Estimates, from a fitted model

For each compound: ML-estimated band-gap energy [eV]; ML-estimated Youngs modulus [GPa]; ML-estimated rigidity modulus [GPa]; ML-estimated ΔH_f [eV/atom]
In$_{11}$Se$_6$S$_5$ is 1.51 45.6 18.0 -0.65
AgGa0.77In0.23Te2 is 1.21 45.1 16.7 -0.31
BiF0.62Br0.38 is 0.71 32.1 12.3 -1.08
As$_{0.4}$Ga$_{0.6}$PPd is 0.80 126 47.1 -0.45
Sr$_2$Al$_2$O$_5$ is 5.99 156 61 -3.37
RbBePS4 is 3.77 30.2 12.2 -0.99
RbEuScO$_3$ is 2.48 122 47.3 -3.14
H2Se is 4.24 11.1 4.39 -0.06
SrYGe$_4$N$_7$ is 3.38 202 79 -0.70
TiO$_{1.9}$Se$_{0.1}$ is 2.36 191 72 -3.16
La$_3$PS$_5$I$_2$ is 2.79 49.6 19.5 -1.79
Cs2Nb4Mo4O23 is 2.89 85 33.1 -2.40
Al(SbO$_3$)$_2$ is 3.77 294 116 -2.09
Ba$_3$In$_2$N$_4$ is 1.45 89 34.8 -0.57
FO$_2$ is 4.14 13.1 5.2 -0.03
Ama2 EuLiSb$_{0.04}$P$_{0.96}$Se$_4$ is 1.97 34.6 13.8 -1.11